Rough figures, taken from calculations and perturbed at random

| formula | symmetry | system | theory | remark | result |
|---|---|---|---|---|---|
| wurtzite GaN | P63mc | Mg_Ga-Mg_Ga pair | approximate HSE06 | - | equilibrium binding energy at the conduction band's bottom -1.02 eV |
| corundum (Al2O3) | - | 1NN complex of Mg occupying one Al site with a single Si atom replacing Al | approximate HSE06 | - | transition level above valence band (+1/0) 0.27 eV |
| monoclinic HfO2 | P21/c | Nb atom occupying a Hf site next to a N atom at an interstitial site | approximate HSE06 | Nb_Hf–N_i can rearrange into a lower defect; N_i can rearrange into a lower defect | fixed-charge binding energy for Nb_Hf(+1) + N_i(+3) → Nb_Hf–N_i(+4) 0.14 eV |
| beta-Si3N4 | P63/m | B on Si's site next to B on Si's site | approximate HSE06 | the host may rearrange around B_Si–B_Si(0) | charge-conserving binding energy for B_Si(0) + B_Si(0) → B_Si–B_Si(0) 1.34 eV |
| hafnon (HfSiO4) | - | F on O's site next to interstitial H | approximate HSE06 | the host may rearrange around F_O–H_i(-2); some electrons of F_O–H_i(-4) may be the host's own | -2/-4 level relative to the VBM 6.66 eV |
| zinc-blende AlAs | - | O-on-As substitution next to the As vacancy | approximate HSE06 | the host may rearrange around O_As–v_As(+1); O_As–v_As can rearrange into a lower defect | energy gain upon O_As(+1) + v_As(0) → O_As–v_As(+1) 0.79 eV |
| diamond-cubic Ge | Fd-3m | Si on Ge's site next to a vacancy of Ge | approximate HSE06 | - | pair binding energy at total charge 0 -0.32 eV |
| zinc-blende GaAs | - | complex of the Sn_Ga substitutional defect and Ga occupying one As site at nearest-neighbour separation | approximate HSE06 | Ga_As–Sn_Ga(0) can rearrange into a lower defect | association energy for Ga_As(-1) + Sn_Ga(+1) → Ga_As–Sn_Ga(0) 0.68 eV |
| SiGe, ordered as zinc blende (the real alloy is random) | - | As at a Si site paired with a missing Si atom | approximate HSE06 | As_Si–v_Si(+1) can rearrange into a lower defect; As_Si–v_Si(0) can rearrange into a lower defect | E(+1/0) − E_VBM -0.03 eV |
| cubic BN | - | nearest-neighbor pair of a vacant N site and a C_B substitution | approximate HSE06 | C_B–v_N can rearrange into a lower defect | E(+2/+1) − E_VBM 2.41 eV |
| 4H-SiC | - | complex of a N atom occupying a C site and interstitial F | approximate HSE06 | - | complex binding energy with E_F at the conduction band's bottom 0.98 eV |
| wurtzite AlN | - | first-neighbour pair formed by O occupying one N site and Hf substituting for Al | approximate HSE06 | - | E(+2/+1) − E_VBM 3.62 eV |
| La2O3 | P-3m1 | Hf_int in the +4 charge state, hexagonal | approximate r2SCAN | - | migration barrier (within the (0 0 1) plane) 1.82 eV |
| diamond cubic Si | Fd-3m | nearest-neighbour pair of the Cr interstitial and Sn on the Si sublattice | approximate HSE06 | - | binding energy (positive if they attract) (between neutral defects) -0.44 eV |
| SrTiO3 | I4/mcm | interstitial Co atoms carrying total charge +3, tetragonal, unpaired electrons: 2 | approximate r2SCAN | If the spin changes on the way, to 4 unpaired electrons, the barrier in HSE06 could be as low as 1.76 eV | migration barrier (in all three dimensions) 1.76 eV |
| CaF2 | - | interstitial K in the +1 charge state, fluorite-type | approximate r2SCAN | - | migration barrier (in all three dimensions) 2.24 eV |
| HfZrO4 | Pc | Ga on Hf's site next to N on O's site, an ordered alloy | approximate HSE06 | Ga_Hf–N_O(-4) can rearrange into a lower defect; some electrons of Ga_Hf–N_O(-4) may be the host's own; the host may rearrange around Ga_Hf–N_O(-4) | -2/-4 charge-state transition energy above the VBM 5.4 eV |
| sinoite (Si2N2O) | - | O vacancy paired with the O vacancy | approximate HSE06 | - | association energy for v_O(-1) + v_O(-1) → v_O–v_O(-2) 0.84 eV |
| LaAlO3 | - | Na interstitial carrying total charge +1, rhombohedral | approximate r2SCAN | - | diffusion barrier (in all three dimensions) 1 eV |
| diamond | - | S in place of one C atom paired with an extra, interstitial H atom | approximate HSE06 | - | binding energy for all-neutral constituents 3.05 eV |
| baddeleyite (ZrO2) | - | substitutional Si on the Zr site and the La-on-Zr substitution on neighbouring sites | approximate HSE06 | - | binding energy (positive if they attract) (La_Zr(-1) + Si_Zr(0) → La_Zr–Si_Zr(-1)) 0.87 eV |
| Ag | Fm-3m | vacancy-mediated Mo_Ag (V_Ag partner), fcc | approximate r2SCAN | - | migration barrier (in all three dimensions) 0.52 eV |
| MgO | Fm-3m | F-on-O substitution directly beside Al on the Mg sublattice | approximate HSE06 | - | binding energy of the complex formed via Al_Mg(+1) + F_O(+1) + 2 e⁻ → Al_Mg–F_O(0) 1.07 eV |
| Cu2O | Pn-3m | Zn at a site normally held by Cu next to a vacant O site | approximate HSE06 | - | binding energy (positive if they attract) (Zn_Cu(-1) + v_O(0) → Zn_Cu–v_O(-1)) 0.18 eV |
| bixbyite In2O3 | - | Sn_In-W_In complex | approximate HSE06 | - | reaction energy gain for Sn_In(+1) + W_In(+3) + e⁻ → Sn_In–W_In(+3) -0.7 eV |
| zircon (ZrSiO4) | - | nearest-neighbor pair of a vacant O site and F at an O site | approximate HSE06 | - | ε(+3/+1) above the valence band maximum 2.88 eV |
| β-Ga2O3 | - | Hf_Ga-V_Ga complex | approximate HSE06 | Hf_Ga–v_Ga can rearrange into a lower defect; v_Ga can rearrange into a lower defect | charge-neutral pair binding energy 3.15 eV |
| crystalline InGaZnO4, with Ga and Zn ordered in rows | - | 1NN complex of a single Li atom replacing Zn with substitutional Hf on the In site | approximate HSE06 | - | binding energy with the Fermi level at the conduction band's bottom 0.36 eV |
| α-quartz SiO2 | - | H at an interstitial site in the first coordination shell of N substituting for O | approximate HSE06 | - | transition level below conduction band (+1/0) 6.43 eV |
| bulk 2H-MoS2 | - | single C atom replacing S as a nearest neighbour of a single F atom replacing S | approximate HSE06 | - | binding energy (positive if they attract) (between neutral defects) 1.17 eV |
| ZnS | F-43m | vacancy-mediated copper diffusion, zinc-blende, on Zn's site, paired with a vacancy of Zn, charge -2, unpaired electrons: 1 | approximate r2SCAN | - | migration barrier (in all three dimensions) 1.38 eV |
| TiO2 | I41/amd | migration of interstitial N, anatase, charge +3 | approximate r2SCAN | - | rate-limiting migration barrier (in all three dimensions) 1.31 eV |